Surrogate-model predictions

At the surrogate r2SCAN+rVV10 level, Fm-3m NiSi2(110) on Fm-3m PtSn2(110) shows a work of separation per unit area of 1.4 J m-2.
At the surrogate r2SCAN+rVV10 level, I4/mmm Mn$_2$Au (103)/P6$_3$/mmc Hf$_3$Al$_3$C$_5$ (0001) shows a work of separation per unit area of 2.68 J m-2.
According to surrogate r2SCAN+rVV10, Pm$\bar{3}$m MgPd (110)/Pbcn AlTaO$_4$ (001) (remark: this method failed a lab check: work of separation) has a work of separation per unit area of 1.24 J m-2.
According to surrogate r2SCAN+rVV10, C2/m Nb6C5(11-1) on Fm-3m Pt(110) has a work of separation per unit area of 4.83 J m-2.
According to surrogate r2SCAN+rVV10, Im$\bar{3}$m Na (110)/Pnma YScO$_3$ (110) (remark: this method failed a lab check: work of separation) has a work of separation per unit area of 0.75 J m-2.
According to surrogate r2SCAN+rVV10, P4/mmm CoPt (001)/I4/mcm Cr$_5$B$_3$ (001) has a work of separation per unit area of 6.05 J m-2.
According to surrogate r2SCAN+rVV10, Fm$\bar{3}$m Li$_2$O (111)/P$\bar{3}$m1 MgI$_2$ (0001) has a work of separation per unit area of 0.2 J m-2.
At the surrogate r2SCAN+rVV10 level, Pnma FeB (001)/Cmcm BaPd (010) shows a work of separation per unit area of 1.29 J m-2.
At the surrogate r2SCAN+rVV10 level, Pbcn Rh$_2$O$_3$ (100)/I4$_1$/amd TiO$_2$ (112) shows a work of separation per unit area of 1.87 J m-2.
At the surrogate r2SCAN+rVV10 level, Cmmm BiTi$_8$O$_7$ (010)/Pm$\bar{3}$m TmTl (111) shows a work of separation per unit area of 1.89 J m-2.
According to surrogate r2SCAN+rVV10, Fm$\bar{3}$m Co (100)/Fm$\bar{3}$m InTe (100) has a work of separation per unit area of 1.62 J m-2.
According to surrogate r2SCAN+rVV10, Fd-3m LaMg2(100) on Imma Zn2SnO4(010) [spinel (110)] (remark: this method failed a lab check: work of separation) has a work of separation per unit area of 3.99 J m-2.
According to surrogate r2SCAN+rVV10, Pm$\bar{3}$m BaNbO$_3$ (100)/R$\bar{3}$m NaErS$_2$ (10$\bar{1}$4) (remark: this method failed a lab check: work of separation) has a work of separation per unit area of 1.83 J m-2.
At the surrogate r2SCAN+rVV10 level, Ca(111) on CaF2(110) (fluorite structure) (remark: this method failed a lab check: a work of adhesion's change between two substrates) shows an interface separation energy of 0.63 J m-2.
According to surrogate r2SCAN+rVV10, P4/mmm MnPd(101) on Fm-3m Ag(100) has a work of separation per unit area of 2.36 J m-2.
According to surrogate r2SCAN+rVV10, R$\bar{3}$m NiCl$_2$ (0001)/P4$_2$/mmc PtS (101) has a work of separation per unit area of 0.24 J m-2.
According to surrogate r2SCAN+rVV10, Fm$\bar{3}$m Al (110)/Cmce Ga (001) has a work of separation per unit area of 1.5 J m-2.
According to surrogate r2SCAN+rVV10, P6$_3$/mmc Ti$_2$AlN (0001)/Im$\bar{3}$m Li (100) has a work of separation per unit area of 1.98 J m-2.
According to surrogate r2SCAN+rVV10, Fm$\bar{3}$m Cu (100)/Immm Sr$_2$PdO$_3$ (001) (remark: this method failed a lab check: work of separation) has a work of separation per unit area of 0.9 J m-2.
According to surrogate r2SCAN+rVV10, Pm-3m LuPd(110) on Pnma CsPbBr3(010) (remark: this method failed a lab check: work of separation) has a work of separation per unit area of 1.26 J m-2.
According to surrogate r2SCAN+rVV10, Fdd2 Y$_3$Ge$_5$ (001)/Fm$\bar{3}$m Pd (100) has a work of separation per unit area of 4.34 J m-2.
According to surrogate r2SCAN+rVV10, Fm$\bar{3}$m NiSi$_2$ (111)/P$\bar{6}$m2 MoP (10$\bar{1}$1) has a work of separation per unit area of 2.77 J m-2.
According to surrogate r2SCAN+rVV10, Pnma NiGe (101)/R$\bar{3}$m Bi$_3$Se$_4$ (0001) has a work of separation per unit area of 1.35 J m-2.
At the surrogate r2SCAN+rVV10 level, P6$_3$/mmc Pr (0001)/P2$_1$/c LaVO$_4$ (001) (remark: this method failed a lab check: work of separation) shows a work of separation per unit area of 1.6 J m-2.
At the surrogate r2SCAN+rVV10 level, Fm$\bar{3}$m Na$_2$S (111)/Fm$\bar{3}$m LiF (100) shows a work of separation per unit area of 0.27 J m-2.
According to surrogate r2SCAN+rVV10, I4/mcm Co$_2$B (110)/Pbcn W$_2$C (101) has a work of separation per unit area of 5.12 J m-2.
According to surrogate r2SCAN+rVV10, Pm-3m SmRh(100) on I4/mcm CuAl2(110) has a work of separation per unit area of 4.2 J m-2.
At the surrogate r2SCAN+rVV10 level, Pm$\bar{3}$m ThRh$_3$ (100)/Fd$\bar{3}$m Ge (100) (remark: this method failed a lab check: work of separation) shows a work of separation per unit area of 4.67 J m-2.
At the surrogate r2SCAN+rVV10 level, C2/m AlNbO$_4$ (110)/Fm$\bar{3}$m K$_2$S (110) shows a work of separation per unit area of 0.77 J m-2.
At the surrogate r2SCAN+rVV10 level, Pnma Ca$_2$Ge (011)/I4/mmm Ba$_2$HfS$_4$ (001) shows a work of separation per unit area of 0.85 J m-2.
At the surrogate r2SCAN+rVV10 level, Pm$\bar{3}$m LaPb$_3$ (100)/Pm$\bar{3}$m RbCaF$_3$ (100) (remark: this method failed a lab check: work of separation) shows a work of separation per unit area of 0.6 J m-2.
According to surrogate r2SCAN+rVV10, P6$_3$/mmc Ru (10$\bar{1}$1)/Cmcm CaAg (001) has a work of separation per unit area of 2.81 J m-2.